Machine-learning estimates, not calculations

surrogate r2SCAN+rVV10 run on film of cubic cobalt disilicide (111) on monoclinic niobium pentoxide (100) (remark: this method failed a lab check: work of separation) finished: ideal work of separation = 1 J m-2
surrogate r2SCAN+rVV10 run on P-6m2 LiPd(10-11) on Fm-3m Co2FeAl(110) finished: ideal work of separation = 2.8 J m-2
surrogate r2SCAN+rVV10 run on film of CsCl-type TbZn(111) on hexagonal molybdenum diselenide (0001) (remark: this method failed a lab check: work of separation) finished: ideal work of separation = 1.6 J m-2
surrogate r2SCAN+rVV10 run on film of MAX-phase Zr2InN(0001) on hexagonal Al5C3N(0001) (remark: this method failed a lab check: work of separation) finished: ideal work of separation = 3.3 J m-2
surrogate r2SCAN+rVV10 run on film of cubic AuZn(110) on trigonal CaCd2As2(10-11) (remark: this method failed a lab check: work of separation) finished: ideal work of separation = 1.1 J m-2
surrogate r2SCAN+rVV10 run on film of α-V2C(111) on orthorhombic Fe3Al2Si4(021) finished: ideal work of separation = 4 J m-2
surrogate r2SCAN+rVV10 run on film of cubic zinc selenide (110) on cubic RuGe(110) finished: ideal work of separation = 0.9 J m-2
surrogate r2SCAN+rVV10 run on film of orthorhombic SrSn(111) on hexagonal titanium(0001) finished: ideal work of separation = 2.2 J m-2